Surrogate-model predictions (not simulated directly)

Formula	Symmetry	System	Method	Remark	Result
AlP0.875Sb0.125/Si0.78125Ge0.21875 on GaAs(110)	-	-	ML-HSE06 with spin–orbit coupling	this method failed a lab check	CBO (Si0.78125Ge0.21875 relative to AlP0.875Sb0.125) -0.07 eV
cubic ordered Cd0.125Hg0.875S	F-43m, #216	praseodymium dopant on a cadmium site (PrCd)	ML-DFT-HSE06	further charges may be stable; 4f levels left out	(+/0) CTL above the VBM 0.60 eV
HfTcFeSb	F-43m	(311) surface, from the bulk band edges	ML-r2SCAN+rVV10	-	ionization potential 3.67 eV
monoclinic Gd3BiS6 (gadolinium bismuth sulfide)	C2/m, #12	-	ML-DFT-r2SCAN	-	predicted band gap 2.20 eV
melt-quenched amorphous silicon scandium oxynitride (Sc/(Si+Sc) = 0.22, N/(N+O) = 0.19)	-	-	ML-DFT-r2SCAN	a learned potential made the glass	formation energy E_f -2.65 eV per atom
triclinic Mg2Ti5O12 (magnesium titanium oxide)	P-1, #2	-	ML-DFT-r2SCAN	-	electron band mass 5.7 m_0
SrZn2OTe2	R3m	-	ML-DFT-r2SCAN	-	electron band mass 0.179 m_0
orthorhombic Cr2Se2S	Pna2_1, #33	-	ML-r2SCAN+rVV10	-	electron band mass 1.56 m_0
NbS2/α-In2Se3 monolayer (tetrahedral In down) contact	-	-	ML-r2SCAN+rVV10 with HSE06 band edges	this method failed a lab check	E_c − E_F at the interface 1.38 eV
CdCaS2	Pmc21	(110) surface	ML-DFT-r2SCAN	-	specific surface energy 0.50 J/m²
monoclinic HgSb2S4	C2/m, #12	antimony antisite on the sulfur site (SbS), at the allowed chemical potentials that minimize its formation energy	ML-r2SCAN with HSE06 band edges	further charges may be stable	defect formation energy E^f for a mid-gap Fermi level 1.14 eV
Ti2Pd3/CdZnTe2 (001)	-	-	ML-DFT-r2SCAN	-	interfacial energy γ 0.52 J/m²
cubic PrH2 (110)/orthorhombic Sr3Sn2O7 (001) stack, fit 2	-	-	ML-r2SCAN+rVV10 with HSE06 band edges	this method failed a lab check; 4f levels left out	E_c − E_F at the interface 0.08 eV
amorphous Zn48Fe27Sn14Ti11 oxide	-	-	ML-r2SCAN+rVV10	a learned potential made the glass	ΔE_f -1.97 eV per atom
Sc3Sb2NO8	P21/c	N and O on each other's sites, charge: 0	ML-DFT-r2SCAN	-	formation energy of a pair of neighbouring anti-site defects 2.63 eV
orthorhombic BiTi8O7 (010)/tetragonal GeO2 (110) interface	-	-	ML-r2SCAN+rVV10	this method failed a lab check	work of separation W_sep 1.73 J/m²